# Surrogate-model predictions

ML-r2SCAN gives tetragonal HfW2C3 [I4/mmm] a phonon-limited resistivity at 300 K of 36.9 μΩ cm.

ML-r2SCAN predicts that hexagonal YPdAs [P-62m] has a phonon-limited resistivity at 300 K of 68 μΩ cm.

ML-r2SCAN predicts that CoAu2Zn5 [I4/mmm] has a phonon-limited resistivity at 300 K of 14.5 μΩ cm.

ML-r2SCAN gives monoclinic Ba3SrLa6Dy2 [P2_1/m] a phonon-limited resistivity at 300 K of 169 μΩ cm.

ML-PBEsol with spin–orbit coupling gives Co3Ni3C [P31m] a phonon-limited resistivity at 300 K of 38.1 μΩ cm.

ML-r2SCAN gives monoclinic Sr2HfZrSn4 [P2_1] a phonon-limited resistivity at 300 K of 78 μΩ cm.

ML-r2SCAN predicts that tetragonal SrSnO [P4/nmm] has a phonon-limited resistivity at 300 K of 26.8 μΩ cm.

ML-r2SCAN predicts that rhombohedral LuMgScSi2 [R-3m] has a phonon-limited resistivity at 300 K of 27.6 μΩ cm.

ML-r2SCAN predicts that monoclinic TaNi6Cu5 [P2/m] has a phonon-limited resistivity at 300 K of 13.1 μΩ cm.

ML-r2SCAN predicts that monoclinic MnCr2N3 [C2/m] has a phonon-limited resistivity at 300 K of 69 μΩ cm.

ML-r2SCAN predicts that trigonal RuIrGa2 [P-3m1] has a phonon-limited resistivity at 300 K of 5.8 μΩ cm.

ML-PBEsol gives Ca2NiRhSn2 [Pmc21] a phonon-limited resistivity at 300 K of 42.2 μΩ cm.

ML-r2SCAN gives BaLa2Te3 [P-3m1] a phonon-limited resistivity at 300 K of 48 μΩ cm.

ML-r2SCAN predicts that Fe4Ni5P7 [Pcca] has a phonon-limited resistivity at 300 K of 57 μΩ cm.

ML-r2SCAN gives trigonal Zr4Ti3Be2C6 [P3m1] a phonon-limited resistivity at 300 K of 21.1 μΩ cm.

ML-r2SCAN gives orthorhombic SrAlCu2Pt [Imma] a phonon-limited resistivity at 300 K of 17.1 μΩ cm.

ML-r2SCAN predicts that tetragonal TiTaW14 [I4/mcm] has a phonon-limited resistivity at 300 K of 5.8 μΩ cm.

ML-r2SCAN predicts that monoclinic MgNbGa [C2] has a phonon-limited resistivity at 300 K of 48 μΩ cm.

ML-PBEsol gives cubic TiAs [Fm-3m] a phonon-limited resistivity at 300 K of 29.1 μΩ cm.

ML-r2SCAN gives rhombohedral SnV6O12 [R-3] a phonon-limited resistivity at 300 K of 124 μΩ cm.

ML-PBEsol gives cubic NpN [Fm-3m] a phonon-limited resistivity at 300 K of 16.9 μΩ cm.

ML-r2SCAN gives orthorhombic Y2Cu2In [Cmmm] a phonon-limited resistivity at 300 K of 33.9 μΩ cm.

ML-r2SCAN gives tetragonal BiRh3 [P4/mmm] a phonon-limited resistivity at 300 K of 27.9 μΩ cm.

ML-r2SCAN gives tetragonal Y3Ga2Cu3Au4 [P4/mmm] a phonon-limited resistivity at 300 K of 28.9 μΩ cm.